Ta(110) on ZnO(11−20) (wurtzite structure) by ML-r²SCAN+rVV10 with HSE06 band edges → electron barrier -0.26 eV
TiO₂–Nb₂O₅–SiO₂–B₂O₃ glass (48.8 mol% TiO₂, 17.3 mol% Nb₂O₅, 32.1 mol% SiO₂, 1.8 mol% B₂O₃) by ML-r²SCAN with HSE06's shift (remark: a learned potential made the glass; this method failed a lab check) → estimated Tauc gap 4.28 eV
Nd₂BeO₄ (Pna2₁) by ML-r²SCAN → mean linear thermal expansion at 300 K 9.8 ppm/K
Zn₃Mo₂O₉ (102̄) (P2₁/m) grown on ZnP₂ (001) (P4₃2₁2) by ML-r²SCAN+rVV10 (remark: this method failed a lab check) → work of separation 0.64 J/m²
CrAsSe₃F₆ (C2/m) by ML-r²SCAN+rVV10 (remark: without LO-TO splitting) → highest zone-center phonon frequency 666 cm-1
Sr₂Zr₃O₈ (C2/m) by ML-HSE → electronic permittivity 3.47
SiO₂–Al₂O₃–La₂O₃ glass (65.8 mol% SiO₂, 26.8 mol% Al₂O₃, 7.4 mol% La₂O₃) by ML-r²SCAN (remark: a learned potential made the glass) → formation energy -3.09 eV/atom
Ta₂AlC/ZnTe (001) by ML-r²SCAN with HSE06 band edges (remark: this method failed a lab check) → electron barrier 1.10 eV
MgAlS(NbS₄) (P2₁/c), (100)-oriented surface by ML-r²SCAN → surface energy 0.22 J/m2
P42/nmc HgI2(001) on I4/mmm Sr4As2O(101) by ML-r²SCAN+rVV10 with HSE06 band edges → valence offset (film less substrate) -1.25 eV
Os (110) (P4₁32) by ML-RPBE → adsorption energy of H by RPBE -0.52 eV
CsPt₉CuGeAs₂ (Amm2) by ML-r²SCAN → phonon-limited resistivity at 300 K 37.2 μΩ cm
Ce(SeO₃)F (P2₁/c) by ML-r²SCAN → bulk modulus 71 GPa
Co₂Pd₅AlS₂ (I4/mmm) by ML-r²SCAN → estimated band gap 0.00 eV
In₂O₃–SiO₂–WO₃ glass (44.9 mol% In₂O₃, 31.9 mol% SiO₂, 23.2 mol% WO₃) by ML-r²SCAN+rVV10 (remark: a learned potential made the glass) → formation energy -2.16 eV/atom
Sm3AlO6 (P21) by ML-HSE (remark: without LO-TO splitting) → highest zone-center phonon frequency 786 cm-1